{"formula": "In0.0625Al0.6875Ga0.25As0.75Sb0.25/MgSeTe (Te content 6.25%) heterojunction on a (001) GaAs0.3125Sb0.6875 substrate", "xc": "ML-HSE06 + spin-orbit coupling", "remark": "this method failed a lab check", "conduction band offset Ec(MgSe0.9375Te0.0625) − Ec(In0.0625Al0.6875Ga0.25As0.75Sb0.25) [eV]": 0.06}
{"formula": "AlGaN (Al content 87.5%)/zinc oxide heterojunction on a (10−10) ZnO substrate", "xc": "ML-HSE06 + spin-orbit coupling", "remark": "this method failed a lab check", "conduction band offset Ec(ZnO) − Ec(Al0.875Ga0.125N) [eV]": -1.21}
{"formula": "CdSSe (Se content 18.75%)/AlPSb (Sb content 18.75%) heterojunction on a (001) InP substrate", "xc": "ML-HSE06 + spin-orbit coupling", "remark": "this method failed a lab check", "conduction band offset Ec(AlP0.8125Sb0.1875) − Ec(CdS0.8125Se0.1875) [eV]": 0.46}
{"formula": "Hg0.0625Zn0.375Cd0.5625S0.1875Se0.8125/InAsP (P content 62.5%) heterojunction on a (001) InP substrate", "xc": "ML-HSE06 + spin-orbit coupling", "remark": "this method failed a lab check", "conduction band offset Ec(InAs0.375P0.625) − Ec(Hg0.0625Zn0.375Cd0.5625S0.1875Se0.8125) [eV]": -0.01}
{"formula": "InGaAs (In content 50%)/Al0.4375Ga0.5625As0.0625Sb0.9375 heterojunction on a (001) In0.125Al0.875Sb substrate", "xc": "ML-HSE06 + spin-orbit coupling", "remark": "this method failed a lab check", "conduction band offset Ec(Al0.4375Ga0.5625As0.0625Sb0.9375) − Ec(In0.5Ga0.5As) [eV]": 1.11}
{"formula": "AlAsP (P content 31.25%)/AlGaAs (Al content 62.5%) heterojunction on a (001) Al0.25Ga0.75P substrate", "xc": "ML-HSE06 + spin-orbit coupling", "remark": "this method failed a lab check", "conduction band offset Ec(Al0.625Ga0.375As) − Ec(AlAs0.6875P0.3125) [eV]": 0.23}
{"formula": "AlGaP (Al content 12.5%)/Al0.9375Ga0.0625As0.4375Sb0.5625 heterojunction on a (001) GaAs substrate", "xc": "ML-HSE06 + spin-orbit coupling", "remark": "this method failed a lab check", "conduction band offset Ec(Al0.9375Ga0.0625As0.4375Sb0.5625) − Ec(Al0.125Ga0.875P) [eV]": 0.02}
{"formula": "In0.75Ga0.25As0.4375P0.5625/AlGaSb (Al content 81.25%) heterojunction on a (001) GaSb substrate", "xc": "ML-HSE06 + spin-orbit coupling", "remark": "this method failed a lab check", "conduction band offset Ec(Al0.8125Ga0.1875Sb) − Ec(In0.75Ga0.25As0.4375P0.5625) [eV]": 1.14}
{"formula": "InGaAs (In content 43.75%)/In0.1875Al0.8125As0.8125Sb0.1875 heterojunction on a (001) In0.125Ga0.875As substrate", "xc": "ML-HSE06 + spin-orbit coupling", "remark": "this method failed a lab check", "conduction band offset Ec(In0.1875Al0.8125As0.8125Sb0.1875) − Ec(In0.4375Ga0.5625As) [eV]": 0.59}
{"formula": "In0.5625Ga0.4375As/GaAs0.8125Sb0.1875 on GaAs(001)", "xc": "ML-HSE06 + spin-orbit coupling", "remark": "this method failed a lab check", "conduction band offset Ec(GaAs0.8125Sb0.1875) − Ec(In0.5625Ga0.4375As) [eV]": 0.40}
{"formula": "gallium phosphide/InAlP (In content 68.75%) heterojunction on a (001) InP substrate", "xc": "ML-HSE06 + spin-orbit coupling", "remark": "this method failed a lab check", "conduction band offset Ec(In0.6875Al0.3125P) − Ec(GaP) [eV]": 0.40}
{"formula": "MgZnO (Mg content 12.5%)/AlGaN (Al content 62.5%) heterojunction on a (10−10) AlN substrate", "xc": "ML-HSE06 + spin-orbit coupling", "remark": "this method failed a lab check", "conduction band offset Ec(Al0.625Ga0.375N) − Ec(Mg0.125Zn0.875O) [eV]": 0.99}
{"formula": "In0.6875Al0.3125As0.5P0.5/In0.1875Al0.8125As0.8125Sb0.1875 heterojunction on a (001) InP substrate", "xc": "ML-HSE06 + spin-orbit coupling", "remark": "this method failed a lab check", "conduction band offset Ec(In0.1875Al0.8125As0.8125Sb0.1875) − Ec(In0.6875Al0.3125As0.5P0.5) [eV]": 0.39}
{"formula": "CdS0.4375Se0.3125Te0.25/In0.1875Al0.625Ga0.1875As0.25Sb0.75 on GaSb(001)", "xc": "ML-HSE06 + spin-orbit coupling", "remark": "this method failed a lab check", "conduction band offset Ec(In0.1875Al0.625Ga0.1875As0.25Sb0.75) − Ec(CdS0.4375Se0.3125Te0.25) [eV]": 0.92}
{"formula": "In0.6875Ga0.3125As0.5625Sb0.4375/GaSb on GaSb(001)", "xc": "ML-HSE06 + spin-orbit coupling", "remark": "this method failed a lab check", "conduction band offset Ec(GaSb) − Ec(In0.6875Ga0.3125As0.5625Sb0.4375) [eV]": 0.63}
{"formula": "In0.875Al0.125As0.625P0.375/InAlAs (In content 93.75%) heterojunction on a (110) GaSb substrate", "xc": "ML-HSE06 + spin-orbit coupling", "remark": "this method failed a lab check", "conduction band offset Ec(In0.9375Al0.0625As) − Ec(In0.875Al0.125As0.625P0.375) [eV]": -0.14}